film of α-W(110) on Pr2O2S(0001) by ML-r2SCAN+rVV10 (remark: this method failed a lab check) -> work of separation 1.74 J/m²
amorphous S66Mg25Y9 oxide by ML-r²SCAN (remark: a learned potential made the glass) -> estimated electronic band gap taking tail states into account 4.39 eV
AsSO4·H2O [C2/c], at 300 K by ML-r2SCAN+U -> lattice thermal conductivity without isotope scattering 1.31 W m-1 K-1
stack with Tl oxide between amorphous SiO2 and amorphous HfO2 at a coverage of 3.6×10¹⁴ cations/cm² by ML-r²SCAN (remark: a learned potential made the glass; this method failed a lab check; the HfO2 is largely crystalline) -> threshold voltage shift ΔVth -1.157 V
Ag2HgSnTe3S [Cm], Br on S's site by ML-HSE (remark: further charges may be stable) -> donor level (+/0) above Ev 0.50 eV
InRu4Nb3 [R-3m], (01-18)-oriented surface by ML-r²SCAN -> surface energy γ 2.02 J/m²
TiAl(101)/NaF(110) (rock salt structure) interface by ML-r2SCAN+rVV10 (remark: this method failed a lab check) -> work of separation 0.84 J/m²
CdLi2Ge [P-3m1], (10-12)-oriented surface by ML-r²SCAN -> surface energy γ 0.60 J/m²
Ru5Mg2BP2 [P4/mbm] by ML-HSE -> estimated band gap Eg 0.00 eV
non-crystalline lanthanum tellurium oxide (Te/(La+Te) = 0.16) by ML-r²SCAN (remark: a learned potential made the glass) -> dielectric constant κ (static) 23.6
Cu3OF5 [P4/mmm] by ML-GGA-PBEsol -> resistivity ρ at 300 K 57 micro-ohm cm
film of rhombohedral MoS2(0001) on CdZnTe2(112) [zincblende (110)] by ML-r2SCAN+rVV10 (remark: this method failed a lab check) -> work of separation 0.21 J/m²
NbTlK2Se4 [I-42m] by ML-r2SCAN+rVV10 -> estimated band gap Eg 2.07 eV
KCuCO3 [Cmce], (001) surface by ML-r²SCAN -> ionization potential (IP) 3.86 eV
AlNb–a-HfSiO4 interface by ML-r²SCAN (remark: a learned potential made the glass) -> rigid work of separation 1.23 J/m²
film of Cu3Al(100) on YIr2(110) by ML-r2SCAN+rVV10 (remark: this method failed a lab check) -> work of separation 3.68 J/m²